# Properties predicted by machine learning for real and hypothetical materials

1. GePd3Pt2F18 [C2, no. 5]: ML-r2SCAN B0 41 GPa
2. magnesium tin telluride MgSn4Te5 [R-3m, no. 166]: ML-r2SCAN+rVV10 B0 48 GPa
3. strontium lead oxide Sr7PbO8 [Fm-3m, no. 225]: ML-r2SCAN+rVV10 B0 99 GPa
4. RbMg3Al4Ni2O19 [P21212]: ML-r2SCAN B0 101 GPa